{"compound": "LaMn2O4", "space_group": "P-1, no. 2", "method": "ML-r2SCAN+U", "hole effective mass [m_0]": 4.2}
{"compound": "Ra3GeO", "space_group": "Pnma", "system": "(100) surface", "method": "ML-r2SCAN", "ionization potential [eV]": 1.63}